These calculated values have been blurred a little, so none is exact

approximate HSE06 run on HfO2 in Pca21, vacancy of Hf next to interstitial H (remark: v_Hf–H_i(-5) may not be converged; v_Hf(-4) may not be converged; v_Hf can rearrange into a lower defect) finished: binding energy E_b (positive if bound) for Vac(Hf)′′′′ + H(i)′ → (Vac(Hf)–H(i))′′′′′ = -0.18 eV